Machine-learning estimates, not calculations

the TmTl(110)/Sb(0001) interface was studied in surrogate r2SCAN+rVV10, where its work of separation equals 1.2 J/m².

the WN(10-12)/CsF(100) interface was studied in surrogate r2SCAN+rVV10 (remark: this method failed a lab check: work of separation), where its work of separation equals 0.96 J/m².

Within surrogate r2SCAN+rVV10, the FeB(001)/CaAl4O7(100) interface (remark: this method failed a lab check: work of separation) is found to have a work of separation of 1.14 J/m².

Within surrogate r2SCAN+rVV10, the Cu3Sn(001)/Cu(100) interface is found to have a work of separation of 2.52 J/m².

Within surrogate r2SCAN+rVV10, the LaZn5(11-21)/Mo3Ga(110) interface is found to have a work of separation of 3.49 J/m².

the TmTl(110)/ZnSnAs2(110) interface was studied in surrogate r2SCAN+rVV10 (remark: this method failed a lab check: work of separation), where its work of separation equals 1.63 J/m².

Within surrogate r2SCAN+rVV10, the NaTmS2(10-14)/t-ZrO2(001) interface is found to have a work of separation of 0.85 J/m².

Within surrogate r2SCAN+rVV10, the MoN(10-10)/AgBr(100) interface (remark: this method failed a lab check: work of separation) is found to have a work of separation of 1.09 J/m².